These calculated values have been blurred a little, so none is exact

compound  symmetry  system  functional  remark  result
monoclinic HfO2  -  Mg on Hf's site next to Zr on Hf's site  approximate HSE06  the host may rearrange around Mg_Hf–Zr_Hf(+1); a lower state of Mg_Hf–Zr_Hf(+1) may be missing; the host may rearrange around Mg_Hf(+1)  binding energy of the complex formed via Mg_Hf(+1) + Zr_Hf(0) → Mg_Hf–Zr_Hf(+1) -0.09 eV
Sc2O3  -  Ru on interstitial sites in charge state +2, bixbyite  approximate HSE06  At the highest saddle the closed shell isn't the lowest electronic state; If the spin changes on the way, to 2 unpaired electrons, the barrier in r2SCAN could be as low as 3.01 eV; If the spin changes on the way, to 2 unpaired electrons, the barrier in HSE06 could be as low as 3.08 eV  migration energy (in all three dimensions) 4.26 eV
β-Si3N4  P63/m  B on Si's site next to Hf on Si's site  approximate HSE06  -  binding energy (Fermi level at the valence band's top) 0.59 eV
rutile GeO2  -  V_O defect and a vacancy on the O sublattice on neighbouring sites  approximate HSE06  -  ε(+2/+1) referenced to the valence band edge 2.88 eV